Rough figures, taken from calculations and perturbed at random.

Approximate r2SCAN | O as an interstitial at the interface of Si0.75Ge0.25 on Si(001) (0.84×10¹⁴ per cm²) (remark: the alloy is an ordered stand-in; a nearly equal site gives another shift) | E_seg (from bulk Si) | about 0.00 eV
As for the Sr_Zr–V_O pair in baddeleyite (ZrO₂) (remark: the host may rearrange around Sr_Zr(0)), the pair binding energy for neutral defects (energy released on pairing) with approximate HSE06 comes out at about 6.6 eV.
At the approximate PBE0 level, the pair binding energy for (V_Ga-Hᵢ)′′ formed from V_Ga′′′ + Hᵢ• (energy released on pairing) for the V_Ga–Hᵢ pair in monoclinic Ga₂O₃ (remark: v_Ga–H_i can rearrange into a lower defect; v_Ga can rearrange into a lower defect) is 2.37 eV.
Approximate r2SCAN | O-vacancy-assisted migration of O-site F in orthorhombic HfO₂ (Pca2₁, no. 29, polar orthorhombic, 1+ charge state) (remark: At the highest saddle the closed shell isn't the lowest electronic state; If the spin changes on the way, to 2 unpaired electrons, the barrier in r2SCAN could be as low as 2.42 eV; If the spin changes on the way, to 2 unpaired electrons, the barrier in HSE06 could be as low as 2.57 eV; In r2SCAN, in the smaller cell, this record's own spin lies at only 1.73 eV at the highest saddle of the path with 2 unpaired electrons) | energy at the top of the highest solute-atom jump | 2.1 eV
Using approximate r2SCAN, we find that the grain boundary segregation free energy for As solute in hcp Co at 650 K is about 0.02 eV.
Density functional theory with approximate HSE06 puts the trap level Et − Ev (+2/+1) for the Cᵢ–Oᵢ pair in 4H-SiC at 0.87 eV.
The approximate r2SCAN value of the trap level Et − Ev (0/−1) for the Al_Si–Hf_Si pair in β-Si₃N₄ is about 0.22 eV.
Result for Au-vacancy-assisted migration of Au-site Zn in cubic Au (Fm3̄m, no. 225, fcc), approximate r2SCAN level, E_bind of the vacancy-impurity complex (attractive if > 0): about 0.08 eV.
Method: approximate PBE0; property: pair binding energy for (Sr_Hf-V_O)′ formed from Sr_Hf′′ + V_O• (energy released on pairing); structure: the Sr_Hf–V_O pair in orthorhombic HfO₂ (Pca2₁, no. 29); value: about 1.66 eV.
In approximate r²SCAN+rVV10 with HSE06 band edges, the conduction band discontinuity ΔEc (positive if higher in GaSe) associated with the 2D heterostructure GaSe/WTeS is about 1.03 eV.
The approximate r2SCAN functional places the migration barrier in the (0 0 1) plane for interstitial B diffusion in rhombohedral LaAlO₃ (R3̄c, no. 167, rhombohedral, 3+ charge state) at about 1.16 eV.
For the Y_Hf–Y_Hf pair in monoclinic HfZrO₄ (Pc, no. 7, compositionally ordered alloy), approximate HSE06 gives the metastable trap depth Ec − Et (0/−1) as about 4.36 eV.
Approximate HSE06 + spin-orbit coupling puts the ΦBn shift for substitutional Sb on Si site 2 (2 Mo and 3 Si neighbors) in layer 1 of the a-Mo₀.₃₃Si₀.₆₇/Si interface (sample 1) at about -0.11 eV.
With the approximate r2SCAN functional, the grain boundary segregation free energy for cobalt in copper at 550 K works out to about -0.08 eV.
If you need the barrier height ΦBn for monolayer WSe2 on Bi(01-12) (remark: this method failed a lab check: a barrier's change between two contacts, against spectra), approximate r²SCAN+rVV10 with HSE06 band edges gives about 0.95 eV.
